# ML estimates

TiMn2MgC (space group Cmcm, #63) was studied in ML-r2SCAN meta-GGA, where its absorption of a small sphere in water (400 to 700 nm) equals 15 μm²/μm³.